Estimates, from a fitted model

For each compound: ML-estimated thermal conductivity [W/(m K)]; ML-estimated volume per atom [Å³]; ML-estimated enthalpy of formation ΔH_f [eV/atom]; ML-estimated Debye temperature θ_D [kelvins]; ML-estimated melting point T_m [K]
TlS3 (P-421m) is 0.97 25.0 -0.17 164 640
Na7.2Cs0.8GeS6 is 1.03 23.9 -1.2 271 1100
MnH4AgF4 is 1.29 10.86 -1.5 256 540
BaAg2Te2 is 0.465 29.7 -0.9 148 1300
Bi4Si3Se12 is 0.72 27.2 -0.40 180 1000
CdZn4SeS4 is 3.91 21.3 -1.0 293 1700
Cd0.62Be0.38Te is 2.18 28.6 -0.47 195 1200
Ti0.99Sn0.01O2 (I41/amd) is 10.2 11.33 -3.2 605 2100
SrBeH2O3 is 2.17 9.96 -2.3 446 1100
HgHfSe3 is 0.83 25.5 -1.0 165 1300
PrSbSe2O is 1.44 23.2 -1.7 213 1300
AgAsS3 is 0.75 21.7 -0.13 183 660
Ca0.48Cd0.52F2 is 2.73 13.28 -3.3 376 1400
GaBi3 is 10.2 29.6 -0.06 111 470
ReSeCl8 is 1.03 26.8 -0.60 141 390
SmAs2IO4 is 1.60 17.60 -2.0 278 1100
Al4Ag12S13 is 0.349 20.7 -0.56 189 1100
Sr5Mg3C6O20 is 1.86 12.15 -2.6 447 1400
P2MnSi (I-42d) is 12.4 18.73 -0.41 406 1400
ZnSb0.6Ge0.4 is 3.59 23.4 -0.06 237 740
NaAl3O5 is 5.1 11.38 -3.2 640 1800
PbI4 is 0.454 44.2 -0.32 96.7 520
TiSe0.05S0.95 (P63/mmc) is 7.4 15.23 -1.5 541 2100
MgSbSe is 2.43 26.1 -0.8 231 1200
CrF is 6.0 13.01 -1.8 339 1200
InFeS3 is 2.29 20.7 -0.64 254 1200
CuLaOCl2 is 1.03 19.54 -2.4 256 1100
CuAs2 (P21/c) is 9.6 18.48 -0.08 296 870
Cd3Hf is 45.5 20.8 -0.09 228 1300
Sr0.05Ca0.95Mg2As2 is 4.97 23.6 -1.1 364 1700
LaSe4 is 1.64 26.9 -1.2 208 1100
Ca5Sn2As6 is 1.47 25.7 -1.0 283 1500